# Values estimated by a neural network for real and hypothetical materials

- melt-quenched amorphous Hf-Sr-La-Mg-O (cation ratio Hf:Sr:La:Mg = 47:25:15:13): ML-r2SCAN+rVV10 (remark: a learned potential made the glass) mean coordination of the cations 6.10
- melt-quenched amorphous In-Al-Si-O (cation ratio In:Al:Si = 74:14:12): ML-r2SCAN+rVV10 (remark: a learned potential made the glass) mean coordination of the cations 5.27
- melt-quenched amorphous Hf-doped Nb2O5 (15 cation % Hf): ML-r2SCAN+rVV10 (remark: a learned potential made the glass) mean coordination of the cations 5.68
- amorphous Sn79Ga16Al5 oxide: ML-r2SCAN+rVV10 (remark: a learned potential made the glass) mean coordination of the cations 5.68
- amorphous Pb63Hf37 oxide: ML-r2SCAN+rVV10 (remark: a learned potential made the glass) mean coordination of the cations 4.99
- melt-quenched amorphous Ti-Nb-Ta-O (cation ratio Ti:Nb:Ta = 48:26:26): ML-r2SCAN+rVV10 (remark: a learned potential made the glass) mean coordination of the cations 5.60
- amorphous Zn53In23Ga13Ge11 oxide: ML-r2SCAN+rVV10 (remark: a learned potential made the glass) mean coordination of the cations 4.60
- melt-quenched amorphous Hf26.4Si6.4Y4.9O41.1N21.2: ML-r2SCAN+rVV10 (remark: a learned potential made the glass) mean coordination of the cations 5.73
- amorphous Si63B23Sr9Cu5 oxide: ML-r2SCAN+rVV10 (remark: a learned potential made the glass) mean coordination of the cations 4.01
- melt-quenched amorphous Ge-Nb-Ti-Hf-O (cation ratio Ge:Nb:Ti:Hf = 47:19:18:16): ML-r2SCAN+rVV10 (remark: a learned potential made the glass) mean coordination of the cations 4.93
- melt-quenched amorphous Hf-Ta-O (cation ratio Hf:Ta = 55:45): ML-r2SCAN+rVV10 (remark: a learned potential made the glass) mean coordination of the cations 6.15
- melt-quenched amorphous (Zn0.55Sr0.45)O: ML-r2SCAN+rVV10 (remark: a learned potential made the glass) mean coordination of the cations 4.83
- melt-quenched amorphous Ti-Si-W-O (cation ratio Ti:Si:W = 49:29:22): ML-r2SCAN+rVV10 (remark: a learned potential made the glass) mean coordination of the cations 4.78
- melt-quenched amorphous Si24.1B5.8Ti3.2Ta2.9O51.2N12.8: ML-r2SCAN+rVV10 (remark: a learned potential made the glass) mean coordination of the cations 3.99
- amorphous Al63Mg29Si8 oxide: ML-r2SCAN+rVV10 (remark: a learned potential made the glass) mean coordination of the cations 4.51
- melt-quenched amorphous Sn-Al-Ga-O (cation ratio Sn:Al:Ga = 58:23:19): ML-r2SCAN+rVV10 (remark: a learned potential made the glass) mean coordination of the cations 5.43
- melt-quenched amorphous Si21.5Ti15O44.4N19: ML-r2SCAN+rVV10 (remark: a learned potential made the glass) mean coordination of the cations 4.41
- melt-quenched amorphous Sn-Si-In-Mg-O (cation ratio Sn:Si:In:Mg = 68:23:5:4): ML-r2SCAN+rVV10 (remark: a learned potential made the glass) mean coordination of the cations 5.36
- melt-quenched amorphous Sr-Zr-O (cation ratio Sr:Zr = 72:28): ML-r2SCAN+rVV10 (remark: a learned potential made the glass) mean coordination of the cations 5.85
- melt-quenched amorphous B23.2Zr16.8O43.2N16.8: ML-r2SCAN+rVV10 (remark: a learned potential made the glass) mean coordination of the cations 4.47
- melt-quenched amorphous Ti-Sn-Zn-O (cation ratio Ti:Sn:Zn = 44:39:17): ML-r2SCAN+rVV10 (remark: a learned potential made the glass) mean coordination of the cations 5.53
- melt-quenched amorphous Zr-Al-Ti-O (cation ratio Zr:Al:Ti = 66:25:9): ML-r2SCAN+rVV10 (remark: a learned potential made the glass) mean coordination of the cations 6.02
- amorphous Ta73Si14Ti13 oxide: ML-r2SCAN+rVV10 (remark: a learned potential made the glass) mean coordination of the cations 5.32
- melt-quenched amorphous Ta-Hf-Si-O (cation ratio Ta:Hf:Si = 46:40:14): ML-r2SCAN+rVV10 (remark: a learned potential made the glass) mean coordination of the cations 5.65
- melt-quenched amorphous La-P-Al-O (cation ratio La:P:Al = 73:15:12): ML-r2SCAN+rVV10 (remark: a learned potential made the glass) mean coordination of the cations 6.16
- melt-quenched amorphous Zr-Te-Mg-O (cation ratio Zr:Te:Mg = 48:40:12): ML-r2SCAN+rVV10 (remark: a learned potential made the glass) mean coordination of the cations 5.24
- melt-quenched amorphous P-B-Sr-O (cation ratio P:B:Sr = 67:24:9): ML-r2SCAN+rVV10 (remark: a learned potential made the glass) mean coordination of the cations 4.17
- melt-quenched amorphous Hf33.2Ta3.1Ba2.7O29.3N31.7: ML-r2SCAN+rVV10 (remark: a learned potential made the glass) mean coordination of the cations 5.90
- melt-quenched amorphous Ta-Si-O (cation ratio Ta:Si = 72:28): ML-r2SCAN+rVV10 (remark: a learned potential made the glass) mean coordination of the cations 5.07
- melt-quenched amorphous Ba-Hf-Nb-O (cation ratio Ba:Hf:Nb = 46:43:11): ML-r2SCAN+rVV10 (remark: a learned potential made the glass) mean coordination of the cations 6.31
- amorphous N58Al28Zr14 oxide: ML-r2SCAN+rVV10 (remark: a learned potential made the glass) mean coordination of the cations 4.43
- melt-quenched amorphous Na-Si-Ca-O (cation ratio Na:Si:Ca = 39:38:23): ML-r2SCAN+rVV10 (remark: a learned potential made the glass) mean coordination of the cations 4.86